Neural-network predictions (not first-principles results):

Formula & Symmetry & System & Functional & Remark & Result \\
\hline
Ba0.5Sr0.5Ti0.5Ge0.5O3/Ba0.5Pb0.5Hf0.25Ti0.75O3 on PbHf0.75Ti0.25O3(001) & - & - & an ML model of a dielectric-dependent hybrid with spin–orbit coupling & this method failed a lab check & conduction-band edge of the second layer above that of the first layer -0.94 eV \\
Pb2ZrO5 & P-43m & - & ML-r2SCAN, averaged at 300 K, over all directions & - & direction-averaged hole mass 2.00 m_e \\
AgIn$_2$PS$_2$ & #119 & (100) surface, from the bulk band edges & ML-r2SCAN+rVV10 & - & VBM depth below vacuum 5.47 eV \\
InGaSe$_3$ & #156 & $\mathrm{Vac_{Se}}$ (q = 0) defect, in the selenium-rich limit & ML-r2SCAN+rVV10 & - & formation enthalpy 1.73 eV \\
HfSc$_7$N$_8$ & #225 & N vacancy diffusion, path: the easiest & ML-r2SCAN on a learned potential's paths & - & diffusion energy barrier 4.11 eV \\
ordered Cd$_{0.2}$Zn$_{0.8}$O & #36 & (010) surface & ML-r2SCAN meta-GGA & - & VBM depth below vacuum 5.81 eV \\
P$_{0.52}$Mg$_{0.25}$Ga$_{0.23}$O$_{1.895}$ glass & - & - & ML-r2SCAN with HSE06's shift & a learned potential made the glass; this method failed a lab check & predicted Tauc bandgap E$_g$ 5.91 eV \\
Ba6Y7Ta9O42 & P-62c & - & ML-r2SCAN meta-GGA & - & modulus of rigidity 61 GPa \\
amorphous B63Al30Mg7 oxide & - & - & ML-r2SCAN meta-GGA & a learned potential made the glass & predicted bandgap with tail states 4.50 eV \\
MgPt7Si2 & I4/mmm & Si migration by the interstitial mechanism, path: the easiest & ML-r2SCAN on a learned potential's paths & - & diffusion energy barrier 1.63 eV \\
Ra$_2$Cu$_2$O$_5$ & #33 & T = 300 K & ML-r2SCAN+U & - & isotopically pure lattice thermal conductivity 2.37 W/m-K \\
LiVRuSi & #129 & (001) surface & ML-r2SCAN meta-GGA & - & E$_{surf}$ 0.61 J m⁻² \\